# ML estimates for materials that may not exist (not calculations)

When the AlGaN2(10-10)–Ca5Si3 interface is calculated with ML-r2SCAN with HSE06 band edges (remark: this method failed a lab check), the φBn is 1.9 eV.
We ran ML-r2SCAN+U on CaCu4O5 (Pmmn) and found that its effective mass (holes) is 1.5 m_0.
We ran ML-DFT-r2SCAN on H22C30S2BrNO4 (P-1) and found that its high-frequency dielectric constant ε∞ (r2SCAN) is 3.1.
When the perovskite LaLuO3(001)/trigonal ZrSe2(0001) heterojunction is calculated with ML-r2SCAN+rVV10 with HSE06 band edges, the valence band offset Ev(film) − Ev(substrate) is -0.7 eV.
When amorphous 57.5Y2O3-23.6ZrO2-11WO3-7.9GeO2 (mol%) is calculated with ML-r2SCAN+rVV10 (remark: a learned potential made the glass), the ρ is 5.4 g/cm^3.
When a-Ge34As16Se50 is calculated with ML-r2SCAN+rVV10 (remark: a learned potential made the glass), the Young's modulus (Y) is 24 GPa.
When a body-centered tetragonal In(101)/tetragonal Co2B(211) stack is calculated with ML-r2SCAN+rVV10 (remark: this method failed a lab check), the ideal work of separation (W_sep) is 2.4 J m-2.
We ran ML-DFT-r2SCAN on the Cd2SeTe(001)–Sc3In interface and found that its interface energy E_int is -1.4 J m-2.
When an iron-on-indium substitution in Al1 In1 Sb2 (I-42d) is calculated with ML-DFT-HSE06 (remark: further charges may be stable), the (0/-) charge transition level above the VBM is 0.2 eV.
When Fe1 O5 Sc1 Ta1 (P4/nmm) is calculated with ML-DFT-HSE06, the predicted Eg is 2.6 eV.
We ran ML-r2SCAN+rVV10 on a rock-salt TbAs(100)/cubic C(110) stack, coincidence cell 4 (remark: this method failed a lab check) and found that its ideal work of separation (W_sep) is 1.8 J m-2.
When Cs1 I4 In1 (P2_1/c) is calculated with ML-r2SCAN+rVV10, the effective mass (holes) is 2.4 m_0.
We ran ML-DFT-r2SCAN on Mg8Ag2Au (C2/m) and found that its predicted Eg is 0.0 eV.
We ran ML-r2SCAN+rVV10 on a-Sb30Ge14Te56 (remark: a learned potential made the glass) and found that its Young's modulus (Y) is 22 GPa.
When monolayer GeSe on Rh(111) is calculated with ML-r2SCAN+rVV10 with HSE06 band edges (remark: this method failed a lab check), the φBn is 0.8 eV.
When Cu2PdRuO5 (Pm) is calculated with ML-DFT-r2SCAN, the predicted Eg is 0.0 eV.
When amorphous Hf0.7Y0.3O1.59N0.18 on 4H-SiC is calculated with ML-r2SCAN with hybrid band edges (remark: a learned potential made the glass; this method failed a lab check), the CBO (barrier for electrons) is 0.5 eV.
When iodine in nickel at 450 K is calculated with ML-DFT-r2SCAN, the intergranular segregation free energy is -1.3 eV.
When Ac2 O6 Se1 (P312) is calculated with ML-DFT-r2SCAN, the E_form is -2.5 eV/atom.
We ran an ML model of a dielectric-dependent hybrid + SOC on the SrxCa1−xSnO3 (x = 0.5)/BiAlxSc1−xO3 (x = 0.75) interface grown on BiAl0.75Sc0.25O3(001) (remark: this method failed a lab check) and found that its conduction band offset Ec(second layer) − Ec(first layer) is -0.3 eV.
When the (001) surface of Sr2PdCu (P21/m) is calculated with ML-DFT-r2SCAN, the work function φ is 2.3 eV.
We ran an ML model of a dielectric-dependent hybrid + SOC on the β-AlxIn1−xGaO3 (x = 0.75)/β-Al0.5In0.25Ga1.25O3 interface grown on β-Al1.25Ga0.75O3(010) (remark: this method failed a lab check) and found that its valence band offset Ev(first layer) − Ev(second layer) is -0.1 eV.
We ran ML-DFT-r2SCAN on Ca1 Ni4 Ti2(201) surface (P4_2/mnm) and found that its work function φ is 3.6 eV.
We ran ML-r2SCAN+rVV10 on amorphous Si11Sb4Se85 (remark: a learned potential made the glass) and found that its Young's modulus (Y) is 12 GPa.